amorphous zinc tin yttrium oxide (Sn/(Zn+Sn+Y) = 0.1, Y/(Zn+Sn+Y) = 0.05) was studied in ML-r2SCAN+rVV10 (remark: a learned potential made the glass), where its ΔE<sub>f</sub> equals -1.71 eV atom⁻¹.

amorphous Ge<sub>0.13</sub>Te<sub>0.13</sub>Se<sub>0.21</sub>S<sub>0.53</sub> was studied in ML-r2SCAN+rVV10 (remark: a learned potential made the glass), where its ΔE<sub>f</sub> equals -0.03 eV atom⁻¹.

Within ML-r2SCAN+rVV10, amorphous In<sub>0.41</sub>Sn<sub>0.32</sub>Mg<sub>0.18</sub>Ge<sub>0.09</sub>O<sub>1.615</sub> (remark: a learned potential made the glass) is found to have a ΔE<sub>f</sub> of -1.93 eV atom⁻¹.

amorphous Ga<sub>0.54</sub>Li<sub>0.26</sub>B<sub>0.2</sub>O<sub>1.24</sub> was studied in ML-r2SCAN+rVV10 (remark: a learned potential made the glass), where its ΔE<sub>f</sub> equals -2.18 eV atom⁻¹.

amorphous SiTaO<sub>x</sub>N<sub>y</sub> (Si:Ta = 68:32, O:N = 64:36) was studied in ML-r2SCAN+rVV10 (remark: a learned potential made the glass), where its ΔE<sub>f</sub> equals -2.21 eV atom⁻¹.

amorphous Ti41Si22C22N15 at 2.368 g/cm³ was studied in ML-r2SCAN+rVV10 (remark: a learned potential made the glass), where its ΔE<sub>f</sub> equals -0.67 eV atom⁻¹.

Within ML-DFT-r2SCAN, amorphous Ni<sub>0.67</sub>Cu<sub>0.08</sub>Ge<sub>0.25</sub> (remark: a learned potential made the glass) is found to have a ΔE<sub>f</sub> of -0.14 eV atom⁻¹.

Within ML-r2SCAN+rVV10, amorphous Ga<sub>0.57</sub>In<sub>0.39</sub>Zn<sub>0.04</sub>O<sub>1.48</sub> (remark: a learned potential made the glass) is found to have a ΔE<sub>f</sub> of -1.90 eV atom⁻¹.

Within ML-r2SCAN+rVV10, amorphous Si10As6Sb7Se77 (remark: a learned potential made the glass) is found to have a ΔE<sub>f</sub> of -0.12 eV atom⁻¹.

amorphous Pb<sub>0.31</sub>Ga<sub>0.03</sub>S<sub>0.66</sub> was studied in ML-r2SCAN+rVV10 (remark: a learned potential made the glass), where its ΔE<sub>f</sub> equals -0.24 eV atom⁻¹.

Within ML-r2SCAN+rVV10, amorphous Zn69B17H14 oxide (remark: a learned potential made the glass) is found to have a ΔE<sub>f</sub> of -1.75 eV atom⁻¹.

amorphous Si<sub>0.54</sub>Zr<sub>0.39</sub>Hf<sub>0.07</sub>O<sub>2</sub> was studied in ML-r2SCAN+rVV10 (remark: a learned potential made the glass), where its ΔE<sub>f</sub> equals -3.25 eV atom⁻¹.

amorphous W56Si34Mg6Sb4 oxide was studied in ML-r2SCAN+rVV10 (remark: a learned potential made the glass), where its ΔE<sub>f</sub> equals -2.43 eV atom⁻¹.

amorphous S39Zn34Zr27 oxide was studied in ML-r2SCAN+rVV10 (remark: a learned potential made the glass), where its ΔE<sub>f</sub> equals -2.41 eV atom⁻¹.

Within ML-r2SCAN+rVV10, amorphous Li<sub>0.09</sub>B<sub>0.06</sub>C<sub>0.64</sub>H<sub>0.21</sub> (2.623 g/cm3) (remark: a learned potential made the glass) is found to have a ΔE<sub>f</sub> of 0.31 eV atom⁻¹.

Within ML-r2SCAN+rVV10, amorphous Hf85Mo15 oxynitride with 36% N (remark: a learned potential made the glass) is found to have a ΔE<sub>f</sub> of -2.79 eV atom⁻¹.

amorphous Ga<sub>0.23</sub>As<sub>0.15</sub>Se<sub>0.62</sub> was studied in ML-r2SCAN+rVV10 (remark: a learned potential made the glass), where its ΔE<sub>f</sub> equals -0.34 eV atom⁻¹.

Within ML-r2SCAN+rVV10, amorphous Sn<sub>0.39</sub>Nb<sub>0.33</sub>Al<sub>0.21</sub>Pb<sub>0.07</sub>O<sub>1.99</sub> (remark: a learned potential made the glass) is found to have a ΔE<sub>f</sub> of -2.42 eV atom⁻¹.

Within ML-r2SCAN+rVV10, amorphous Ge<sub>0.45</sub>Se<sub>0.41</sub>S<sub>0.14</sub> (remark: a learned potential made the glass) is found to have a ΔE<sub>f</sub> of -0.16 eV atom⁻¹.

amorphous La78Al22 oxynitride with 10% N was studied in ML-r2SCAN+rVV10 (remark: a learned potential made the glass), where its ΔE<sub>f</sub> equals -3.36 eV atom⁻¹.

Within ML-DFT-r2SCAN, amorphous W<sub>0.51</sub>Ba<sub>0.18</sub>Zr<sub>0.16</sub>Cr<sub>0.15</sub> (remark: a learned potential made the glass) is found to have a ΔE<sub>f</sub> of 0.41 eV atom⁻¹.

amorphous Ga<sub>0.58</sub>Ge<sub>0.04</sub>Si<sub>0.05</sub>Te<sub>0.33</sub> was studied in ML-r2SCAN+rVV10 (remark: a learned potential made the glass), where its ΔE<sub>f</sub> equals -0.08 eV atom⁻¹.

amorphous SiZrAlO<sub>x</sub>N<sub>y</sub> (Si:Zr:Al = 75:16:9, O:N = 50:50) was studied in ML-r2SCAN+rVV10 (remark: a learned potential made the glass), where its ΔE<sub>f</sub> equals -2.06 eV atom⁻¹.

amorphous Nb68Y18Hf8Zr6 oxide was studied in ML-r2SCAN+rVV10 (remark: a learned potential made the glass), where its ΔE<sub>f</sub> equals -3.14 eV atom⁻¹.

amorphous Ti<sub>0.58</sub>Ta<sub>0.36</sub>Ba<sub>0.06</sub>O<sub>2.12</sub> was studied in ML-r2SCAN+rVV10 (remark: a learned potential made the glass), where its ΔE<sub>f</sub> equals -3.21 eV atom⁻¹.

amorphous Hf<sub>0.6</sub>Nb<sub>0.27</sub>Si<sub>0.13</sub>O<sub>2.135</sub> was studied in ML-r2SCAN+rVV10 (remark: a learned potential made the glass), where its ΔE<sub>f</sub> equals -3.36 eV atom⁻¹.

amorphous Ga<sub>0.86</sub>Zn<sub>0.14</sub>O<sub>1.43</sub> was studied in ML-r2SCAN+rVV10 (remark: a learned potential made the glass), where its ΔE<sub>f</sub> equals -1.95 eV atom⁻¹.

Within ML-r2SCAN+rVV10, amorphous Al38Y27La19Ba16 oxide (remark: a learned potential made the glass) is found to have a ΔE<sub>f</sub> of -3.50 eV atom⁻¹.

Within ML-r2SCAN+rVV10, amorphous Al79Si14B7 oxynitride with 7% N (remark: a learned potential made the glass) is found to have a ΔE<sub>f</sub> of -2.98 eV atom⁻¹.

amorphous Co<sub>0.67</sub>Y<sub>0.15</sub>Fe<sub>0.13</sub>B<sub>0.05</sub> was studied in ML-DFT-r2SCAN (remark: a learned potential made the glass), where its ΔE<sub>f</sub> equals 0.03 eV atom⁻¹.

amorphous Ta43Ti24W18Zr15 oxide was studied in ML-r2SCAN+rVV10 (remark: a learned potential made the glass), where its ΔE<sub>f</sub> equals -3.00 eV atom⁻¹.

amorphous Ge21Se28Te24S27 was studied in ML-r2SCAN+rVV10 (remark: a learned potential made the glass), where its ΔE<sub>f</sub> equals -0.12 eV atom⁻¹.